# Properties predicted by machine learning for real and hypothetical materials (not calculations)

When Na2In2SiS6 (space group Cc, no. 9) is calculated with ML-r2SCAN, the εs is 8.9.

When TlSmMo2O8 (space group Pbcn, no. 60) is calculated with ML-r2SCAN, the εs is 13.0.

We ran ML-r2SCAN+U+rVV10, with HSE06's ε∞ on NbSe(PSe4) (space group P4/n, no. 85) and found that its εs is 9.6.

We ran ML-r2SCAN+U and HSE06 on Ca2Fe2O5 (space group Ima2) and found that its εs is 17.3.

When Ra3Lu2O6 (space group I4/mmm, no. 139) is calculated with ML-r2SCANh, the εs is 21.4.

When CaGa10Sb7As3 (space group P21/c, no. 14) is calculated with ML-r2SCAN and r2SCAN+rVV10, the εs is 19.5.

When AgGeIrS4 (space group Imma, no. 74) is calculated with ML-r2SCAN, the εs is 13.7.

When Ba2TiSe5 (space group P21/c, no. 14) is calculated with ML-r2SCAN and r2SCAN+rVV10, the εs is 12.5.

We ran ML-r2SCAN on LaSbO4 (lanthanum orthoantimonate) (space group I41/a, no. 88) and found that its εs is 15.6.

We ran ML-r2SCAN+U and HSE06 on orthorhombic perovskite sodium uranate(V) and found that its εs is 18.5.

When Rb2NaGaAs2 (space group Ibam) is calculated with ML-r2SCANh, the εs is 10.8.

We ran ML-r2SCAN+U+rVV10 and HSE06 on Fe7SiH11C2N2O16 (space group C2/c, no. 15) and found that its εs is 7.7.

When CaBi2(SO4)4 (space group C2/m) is calculated with ML-r2SCAN, the εs is 16.7.

We ran ML-r2SCAN and r2SCAN+rVV10 on Ca2InAg3S5 (space group P-1) and found that its εs is 19.1.

When Cd2AuGaS4 (space group P2/c, no. 13) is calculated with ML-r2SCAN, the εs is 10.8.

We ran ML-r2SCAN and r2SCAN+rVV10 on NiMnF8 (space group C2, no. 5) and found that its εs is 5.83.